| formula | symmetry | case | method | remark | E_f(q = 0, E_F = E_VBM) [eV] |
|---|---|---|---|---|---|
| WGe3S8 | P-6m2, hexagonal | Ge-site vacancy (VGe), at the chemical potential limit most favorable to the defect | ML-r2SCAN+rVV10 with HSE06 band edges | further charges may be stable | 2.28 |
| SrAs | P-62m, hexagonal | Pb incorporated on the As sublattice (PbAs), at the chemical potential limit most favorable to the defect | ML-r2SCAN+rVV10 with HSE06 band edges | further charges may be stable | 1.57 |
| SrLa2ZnS5 | I4/mcm, tetragonal | Cu incorporated on the Zn sublattice (CuZn), at the chemical potential limit most favorable to the defect | ML-r2SCAN with HSE06 band edges | further charges may be stable | 0.37 |
| BaSb2F12 | P-1 | S on F's site, in the growth that favours it most | ML-r2SCAN+rVV10 with HSE06 band edges | further charges may be stable | 1.90 |